Estimates for ideal, clean interfaces

At the estimated r²SCAN+rVV10 level, orthorhombic Ba2ZnAs2 (010) with a β-Co (111) overlayer (remark: this method failed a lab check: work of separation) shows a work of separation of 1.29 J m-2.

According to estimated r²SCAN+rVV10, cubic Ba3SnO (110) with an orthorhombic Ru5Si3 (010) overlayer has a work of separation of 1.8 J m-2.

According to estimated r²SCAN+rVV10, cubic PmPo (100) with a fcc Cu (111) overlayer has a work of separation of 1.85 J m-2.

According to estimated r²SCAN+rVV10, hexagonal Sc5Si3 (0001) with a 3C-Ag (100) overlayer has a work of separation of 2.3 J m-2.

According to estimated r²SCAN+rVV10, Cmce Ga(001) on P63/mmc LiO(10-10) (remark: this method failed a lab check: work of separation) has a work of separation of 0.48 J m-2.

At the estimated r²SCAN+rVV10 level, P63/mmc Ti2AlN(0001) on P6322 BaAl2O4(0001) (remark: this method failed a lab check: work of separation) shows a work of separation of 2.44 J m-2.

At the estimated r²SCAN+rVV10 level, hexagonal NbSe2 (0001) with a cubic ZrIr3 (100) overlayer shows a work of separation of 2.48 J m-2.

According to estimated r²SCAN+rVV10, P63/mmc Hf2S(10-12) on Fm-3m K2PtCl6(100) (remark: this method failed a lab check: work of separation) has a work of separation of 1.81 J m-2.

According to estimated r²SCAN+rVV10, tetragonal MoO2 (100) with a tetragonal Co2B (101) overlayer has a work of separation of 1.82 J m-2.

At the estimated r²SCAN+rVV10 level, cubic PbTe (110) with a tetragonal Ti5Si4 (101) overlayer (remark: this method failed a lab check: work of separation) shows a work of separation of 1.49 J m-2.

According to estimated r²SCAN+rVV10, tetragonal MgAs4 (100) with a tetragonal LaCuOS (001) overlayer has a work of separation of 1.35 J m-2.

According to estimated r²SCAN+rVV10, Pnnm OsSb2(010) on R3m GeTe(11-20) has a work of separation of 0.96 J m-2.

According to estimated r²SCAN+rVV10, tetragonal MnPd (110) with a tetragonal TaAs (101) overlayer has a work of separation of 3.24 J m-2.

According to estimated r²SCAN+rVV10, I4/mmm TiAl3(001) on Fm-3m PtIn2(111) has a work of separation of 2.23 J m-2.

According to estimated r²SCAN+rVV10, cubic BaSnO3 (100) with a bcc Cr (100) overlayer (remark: this method failed a lab check: work of separation) has a work of separation of 2.86 J m-2.

According to estimated r²SCAN+rVV10, Pm-3n W(100) on Cmcm ScGe(001) has a work of separation of 3.88 J m-2.

At the estimated r²SCAN+rVV10 level, orthorhombic Mo2C (101) with a γ-Ni (110) overlayer shows a work of separation of 4.74 J m-2.

At the estimated r²SCAN+rVV10 level, W5Si3-type V5Si3 (101) with a D8m W5Si3 (110) overlayer shows a work of separation of 4.73 J m-2.

At the estimated r²SCAN+rVV10 level, the VC (001)/Cu (001) interface (remark: this method has passed no lab check, and failed one on pairs that react) shows a work of separation of 2.49 J m-2.

According to estimated r²SCAN+rVV10, orthorhombic CaSnO3 (010) with a face-centered cubic Pt (100) overlayer (remark: this method failed a lab check: work of separation) has a work of separation of 2.12 J m-2.

According to estimated r²SCAN+rVV10, orthorhombic Ru2Si (010) with a CsCl-type ErMg (110) overlayer has a work of separation of 3.78 J m-2.

At the estimated r²SCAN+rVV10 level, hexagonal YSF (0001) with a hexagonal Pt2Si3 (0001) overlayer (remark: this method failed a lab check: work of separation) shows a work of separation of 0.9 J m-2.

At the estimated r²SCAN+rVV10 level, P-Ti3AlC (100) with a cubic CoSi (100) overlayer shows a work of separation of 4.25 J m-2.

According to estimated r²SCAN+rVV10, I4/mcm Ta2Ni(211) on I41/amd WB(112) has a work of separation of 5.68 J m-2.